Learned estimates of DFT results (not calculations).

We ran ML-DD-RSH-CAM on Ir_Ga in Ga4P3As (#215) (remark: further charges may be stable) and found that its transition level above valence band (0/-1) is 1.21 eV. When In9Ru4Y11 (#65) is calculated with ML-r²SCAN, the formation energy is -0.58 eV per atom. When amorphous Si0.5Al0.5S1.27N0.32 on GaN is calculated with ML-r2SCAN with hybrid band edges (remark: a learned potential made the glass; this method failed a lab check), the electron barrier is 2.41 eV. When the (331) surface of Rh7Si (Fm-3m) is calculated with ML-GGA-PBEsol, the surface energy is 2.52 J/m². When the tetragonal Sn(100)/tetragonal VNi3(001) interface, fit 2 is calculated with ML-r2SCAN+rVV10 (remark: this method failed a lab check), the work of separation is 3.29 J/m². We ran ML-r2SCAN+rVV10 on Y2SiO5(001) (X2 oxyorthosilicate structure) covered by Li(110) (remark: this method failed a lab check) and found that its work of separation is 1.15 J/m². We ran ML-r²SCAN on the PtSn2/SiGe(110) contact and found that its interface energy is 0.69 J/m². We ran ML-HSE on Y2AlSiO5N (C2) and found that its formation energy is -3.06 eV per atom. We ran ML-r²SCAN on amorphous Sc–Si–Ta–O–N (29.8 at.% Sc, 10.9 at.% Si, 1.3 at.% Ta, 34.8 at.% O and 23.2 at.% N) (remark: a learned potential made the glass) and found that its formation energy is -2.58 eV/atom. When V_Ba (q = 0) in Zn4Ba4Ge19 (#161) (in the barium-rich limit) is calculated with ML-r²SCAN, the formation energy is 3.54 eV. We ran ML-r²SCAN on Sc3Ni4P4 (Immm) and found that its bulk modulus is 161 GPa. When a-Ta0.52Lu0.48O2.02 is calculated with ML-r²SCAN (remark: a learned potential made the glass), the static dielectric constant is 16.7.